Task: estimate the ML-DFT-r2SCAN result for Fe3Ge2Pd3 [P31m].
Answer: ρ(300 K) 30.7 μΩ·cm

Task: estimate the ML-DFT-r2SCAN result for SrAuZn2Al [Imm2, no. 44].
Answer: ρ(300 K) 17.4 μΩ·cm

Task: estimate the ML-DFT-r2SCAN result for GeAu2 [Pnnm, no. 58].
Answer: ρ(300 K) 22.3 μΩ·cm

Q: What does ML-DFT-r2SCAN give for Fe2SnSb12Ru2 [P2_1/c, no. 14]?
A: The ρ(300 K) is 114 μΩ·cm.

Q: What does ML-DFT-r2SCAN give for Zr6C2N [P4_2/mnm, no. 136]?
A: The ρ(300 K) is 40.4 μΩ·cm.

Q: What does ML-DFT-PBEsol give for LiEr6S8 [Fm-3m, no. 225]?
A: The ρ(300 K) is 21.1 μΩ·cm.

Q: What does ML-DFT-r2SCAN give for DyIrSi [Pnma, no. 62]?
A: The ρ(300 K) is 58 μΩ·cm.

Task: estimate the ML-DFT-r2SCAN result for Sr3La2Ga3Fe20Ge2 [Cmcm, no. 63].
Answer: ρ(300 K) 76 μΩ·cm